Task: estimate the ML-DFT (r2SCAN) result for monoclinic Zr5Sb2 (C2/c, no. 15).
Answer: small-sphere absorption in water over the 400–700 nm range 14.8 μm²/μm³

Task: estimate the ML-DFT (r2SCAN) result for orthorhombic Zr3PdAl3Ge2 (Amm2, no. 38).
Answer: small-sphere absorption in water over the 400–700 nm range 12.1 μm²/μm³

Task: estimate the ML-DFT (r2SCAN) result for orthorhombic InTiO (Pmmn, no. 59).
Answer: small-sphere absorption in water over the 400–700 nm range 18.5 μm²/μm³

Q: What does ML-DFT (r2SCAN) give for TiRh5Ga4 (P4/mmm)?
A: The small-sphere absorption in water over the 400–700 nm range is 13.6 μm²/μm³.

Task: estimate the ML-DFT (r2SCAN) result for trigonal Nd2LaZr2 (P-3m1, no. 164).
Answer: small-sphere absorption in water over the 400–700 nm range 13.7 μm²/μm³

Task: estimate the ML-DFT (r2SCAN) result for cubic RuPdAl2 (Fm-3m, no. 225).
Answer: small-sphere absorption in water over the 400–700 nm range 20.1 μm²/μm³

Task: estimate the ML-DFT (r2SCAN) result for monoclinic Ba4AgAu3 (Pm, no. 6).
Answer: small-sphere absorption in water over the 400–700 nm range 34.9 μm²/μm³

Q: What does ML-DFT (r2SCAN) give for tetragonal YGePO (P4/nmm, no. 129)?
A: The small-sphere absorption in water over the 400–700 nm range is 10.8 μm²/μm³.

Q: What does ML-DFT (r2SCAN) give for tetragonal MgScAu2 (P4/mmm, no. 123)?
A: The small-sphere absorption in water over the 400–700 nm range is 26.6 μm²/μm³.

Task: estimate the ML-DFT (r2SCAN) result for Ti6NiGa2 (P-62m).
Answer: small-sphere absorption in water over the 400–700 nm range 13.5 μm²/μm³

Task: estimate the ML-DFT (r2SCAN) result for TiTaNb2 (P4/mmm).
Answer: small-sphere absorption in water over the 400–700 nm range 16.2 μm²/μm³

Q: What does ML-DFT (r2SCAN) give for orthorhombic ScTaC2 (Pnma, no. 62)?
A: The small-sphere absorption in water over the 400–700 nm range is 14.9 μm²/μm³.

Task: estimate the ML-DFT (r2SCAN) result for Sr8Sb5S (I-4).
Answer: small-sphere absorption in water over the 400–700 nm range 4.93 μm²/μm³

Q: What does ML-DFT (r2SCAN) give for trigonal Ca8Mg7ScZn6 (P3m1, no. 156)?
A: The small-sphere absorption in water over the 400–700 nm range is 29.4 μm²/μm³.

Q: What does ML-DFT (r2SCAN) give for tetragonal CaMg8Al4 (I4/mmm, no. 139)?
A: The small-sphere absorption in water over the 400–700 nm range is 8.48 μm²/μm³.

Q: What does ML-DFT (r2SCAN) give for orthorhombic PtIr6In (Amm2, no. 38)?
A: The small-sphere absorption in water over the 400–700 nm range is 9.8 μm²/μm³.